Surrogate-model predictions for possibly hypothetical materials (not first-principles results)

When a (111)-oriented Lu3GaO6 surface (space group P-1) is calculated with ML-r2SCAN, the ionisation energy is 6.1 eV. When Cd0.875Mg0.125S/InP on GaSb(001) is calculated with ML-HSE06+SOC (remark: this method failed a lab check), the CBO (InP relative to Cd0.875Mg0.125S) is -0.1 eV. When CoFe3Nb16Sb16 (space group I4/m) is calculated with ML-r2SCAN, the shear elastic modulus is 58 GPa. When the InGaP (In content 50%)/Al0.6875Ga0.3125As0.875P0.125 heterojunction on a (001) GaAs substrate is calculated with ML-HSE06+SOC (remark: this method failed a lab check), the CBO (Al0.6875Ga0.3125As0.875P0.125 relative to In0.5Ga0.5P) is 0.1 eV.